However they are worded, all statements below give machine-learned estimates of the named method's results, not calculations or measurements. Some random noise has been added.

Checked the ML-predicted r2SCAN+rVV10 relaxed interfacial work of separation for the Ga(010)/rutile-type TiO2(110) interface after the addition of a sheet density of 1.0e15 Al atoms per cm² (remark: this method failed a lab check: a work of adhesion's change between two substrates) and got about 1.7 J/m².
Here the impurity-modified work of separation for the Tl(0001)/Ti-ended 211 MAX-type Ti2AlN(0001) stack with Mg at 1.33 monolayer coverage between the layers (remark: this method has passed no lab check, and failed one on pairs that react) is given by ML-predicted r2SCAN+rVV10 as about 1.51 J/m².
Question: For Co2Si-type Ni2Si(100) coated with Ta(110), with a sheet density of 9.0e14 Cr atoms per cm² at the boundary (remark: this method has passed no lab check, and failed one on pairs that react), what is the relaxed interfacial work of separation in ML-predicted r2SCAN+rVV10? Answer: 4.7 J/m².
ML-predicted r2SCAN relaxed work of separation (impurity left on the energetically preferred surface) for a layer of Pd(001) on a substrate of In2O3(110) (bixbyite structure) with 1.1e15 S atoms per square centimetre sandwiched between them (remark: not checked against measurements): 0.2 J/m2.
When a film of Zn(0001) on AlF3(11-20) (rhombohedral trifluoride structure) with B at a dose of 3.6e14 cm^-2 at the interface (remark: not checked against measurements) is treated with ML-predicted r2SCAN, the relaxed separation work is about 0.4 J/m².
Next is RuAl(110) on HfO2(210) (polar orthorhombic hafnia structure) with 0.78 ML of O where the two meet (remark: not checked against measurements), where ML-predicted r2SCAN puts the relaxed separation energy per unit area at 2.21 J/m2.
In the ML-predicted r2SCAN+rVV10 description of the Ir(111)/rock salt-type KCl(001) stack with 9.3e14 C atoms per square centimetre between the layers (remark: this method failed a lab check: a work of adhesion's change between two substrates), the interfacial work of separation is 0.6 J/m2.
ML-predicted r2SCAN predicts the separation energy per unit area (after relaxation, impurity kept on the side that minimizes the energy) for the Fe(110)/Hf-ended orthorhombic perovskite-type SrHfO3(010) interface after the addition of N impurities at 6.0e14 cm⁻² (remark: not checked against measurements) to be about 1.36 J/m².
